Output of a DFT surrogate

ScSiO2N in Pna21; ML-TASK; predicted VBM–CBM gap: 4.61 eV
La2Ti4O11 in P63; ML-r²SCAN; predicted VBM–CBM gap: 3.15 eV